Estimated by a model fitted to DFT

formula; space group; system; method; remark; result
monoclinic zirconia; -; (Ba_Zr + F_i) complex; ML-HSE06; shallow levels aren't counted; ε(-/3-) − E_v 2.28 eV
tetragonal strontium titanate; I4/mcm, tetragonal; (Li_Ti + Si_Sr) complex; ML-predicted HSE06; shallow levels aren't counted; ε(+/-) − E_v 1.05 eV
diamond-cubic germanium; -; (V_Ge + Cu_i) complex; ML-predicted HSE06; shallow levels aren't counted; ε(2-/3-) − E_v 0.54 eV
ordered Hf0.5Zr0.5O2; Pc, monoclinic; (C_O + Se_O) complex, an ordered alloy; ML-HSE06; shallow levels aren't counted; ε(2+/0) − E_v 3.04 eV
4H-silicon carbide; -; (Ga_C + Mg_Si) complex; surrogate HSE06; shallow levels aren't counted; ε(2-/3-) − E_v 3.02 eV
diamond cubic silicon; Fd-3m, cubic; (Pd_Si + Sb_Si) complex; ML-HSE06; shallow levels aren't counted; ε(+/0) − E_v 0.52 eV
w-aluminum nitride; -; (Si_Al + Mn_i) complex; ML-HSE06; shallow levels aren't counted; ε(2+/+) − E_v 2.58 eV
ceria (CeO2); Fm-3m, cubic; (N_O + K_i) complex; surrogate HSE06; shallow levels aren't counted; ε(2+/0) − E_v 1.55 eV